Values estimated by a neural network for materials that may not exist:

Mg6ZnNi2 in P-62m / ML-r²SCAN / imaginary part of the interband dielectric function at 1 eV 37.4
Hf2Ru2In in P4/mbm / ML-r²SCAN / imaginary part of the interband dielectric function at 1 eV 38.3
In6Te5S in C2/m / ML-r²SCAN / imaginary part of the interband dielectric function at 1 eV 15.5
Y2Au4BiSn in R-3m / ML-r²SCAN / imaginary part of the interband dielectric function at 1 eV 54.3
Ba2Sc4Ga8Ge5 in P-62m / ML-r²SCAN / imaginary part of the interband dielectric function at 1 eV 36.5
Ba2Au4Ga3Al in P-62c / ML-r²SCAN / imaginary part of the interband dielectric function at 1 eV 35.5
Ba6Ge8Sb10Mo in P21/m / ML-r2SCAN+rVV10 / imaginary part of the interband dielectric function at 1 eV 12.6
Sc2Al4Zn3Cu9 in Fmmm / ML-r²SCAN / imaginary part of the interband dielectric function at 1 eV 38.7
Dy2InBi2 in P4/mbm / ML-r2SCAN+rVV10 / imaginary part of the interband dielectric function at 1 eV 29.5
Ca3HfAl8 in R3m / ML-r²SCAN / imaginary part of the interband dielectric function at 1 eV 33.6
Nb6V3Zn6Au in P-6m2 / ML-r²SCAN / imaginary part of the interband dielectric function at 1 eV 45.9
Sm4Ti4Al3Zn in P3m1 / ML-r²SCAN / imaginary part of the interband dielectric function at 1 eV 37.9
AuZn8As5 in I-4 / ML-r²SCAN / imaginary part of the interband dielectric function at 1 eV 11.8
TaNi2Pd5 in Pbam / ML-r²SCAN / imaginary part of the interband dielectric function at 1 eV 53.2
Sr5CaAg2 in Immm / ML-r²SCAN / imaginary part of the interband dielectric function at 1 eV 26.5
Zr3Ge4Ti in I4/mmm / ML-r²SCAN / imaginary part of the interband dielectric function at 1 eV 30.9
Ca6GdAs2H3 in Cmcm / ML-r²SCAN / imaginary part of the interband dielectric function at 1 eV 5.44
Sr2CuSbP in P-42m / ML-r²SCAN / imaginary part of the interband dielectric function at 1 eV 4.07
YVRh4Ga2 in P4/mmm / ML-r²SCAN / imaginary part of the interband dielectric function at 1 eV 31.0
Zr4N2Co in P-31m / ML-r²SCAN / imaginary part of the interband dielectric function at 1 eV 33.1
Ca2InSbAs in P21/m / ML-r2SCAN+rVV10 / imaginary part of the interband dielectric function at 1 eV 9.8
Y2Pd5B4 in C2/m / ML-r²SCAN / imaginary part of the interband dielectric function at 1 eV 31.5
SrInPd in P63/mmc / ML-r²SCAN / imaginary part of the interband dielectric function at 1 eV 16.7
SrIrRhZn5 in Imm2 / ML-r²SCAN / imaginary part of the interband dielectric function at 1 eV 35.6